Estimates, from a fitted model

# ML-estimated band gap [eV]; ML-estimated formation enthalpy [eV/atom]
Ti0.8Ni0.2O2 2.30 -2.87
CaBa2P4 0.97 -1.12
Ag0.96Tl0.04YSiS4 3.02 -1.27
BaYGe4N7 3.46 -0.69
MoO1.71Se0.29 1.22 -1.86
Ga0.4In0.6Sb 0.33 -0.16
In2ZrS5 1.66 -1.14
Cs5KFe3Cl15 2.25 -1.76
GdBr0.95Cl0.05O 5.49 -3.25
Rb2SnBr5.42I0.58 2.25 -1.38
OI 2.46 -0.22
FeLa4O8 2.08 -3.33
Cu1.63Ag0.37ZnSnSe4 0.99 -0.48
P4O9 (tetraphosphorus nonaoxide) 7.58 -2.23
TlSe2 1.14 -0.20
CsTbCdSe2.96S0.04 2.47 -1.56